Estimates, from a fitted model

ML-estimated band gap [electron-volts]
Bi<sub>4</sub>Tl<sub>2</sub>Cl<sub>8</sub>O<sub>27</sub> | 4.2
Na<sub>2</sub>ZnSi<sub>0.2</sub>Ge<sub>1.8</sub>S<sub>6</sub> (Cc, #9) | 3.1
RbSiAsS<sub>5</sub> (P2<sub>1</sub>/c, #14) | 2.6
Mn<sub>4</sub>Fe<sub>2</sub>Na<sub>6</sub>SO<sub>16</sub> | 1.7
KTl2BiCl6 | 2.9
RbAg<sub>0.08</sub>Cu<sub>0.92</sub>Br<sub>3</sub> | 1.4
Sr3Cu2As4O15 | 2.9
Bi<sub>2</sub>SeO<sub>6</sub> | 3.0
I3Ta0.98Nb0.02 | 0.51
Rb<sub>0.9</sub>Cs<sub>0.1</sub>I | 5.8
Sb<sub>1.95</sub>Bi<sub>0.05</sub>S<sub>3</sub> | 1.6
Rb<sub>5</sub>K<sub>6</sub>B<sub>11</sub>O<sub>22</sub> | 5.8
BiCsSeO | 1.4
PdGeSe<sub>2.25</sub>Te<sub>0.75</sub> | 1.2
Sc0.99Al0.01HO2 | 6.1
La<sub>0.81</sub>Ti<sub>1.19</sub>O<sub>2.28</sub>N<sub>0.66</sub> | 1.3
Cu<sub>1.9</sub>ZnAg<sub>0.1</sub>SnSe<sub>4</sub> | 1.0
Ca<sub>3</sub>LaO<sub>3</sub>As | 2.0
Eu0.8Sr0.2Zn2Sb2 | 0.43
Cr0.27Fe0.73Cl3 | 1.9
K<sub>0.06</sub>Li<sub>2.94</sub>WIO<sub>4</sub> | 4.2
Al<sub>0.95</sub>In<sub>0.05</sub>P | 2.5
SbTe<sub>0.85</sub>Pt<sub>0.15</sub>I | 0.9
MgLi<sub>2</sub>O<sub>2</sub> | 7.2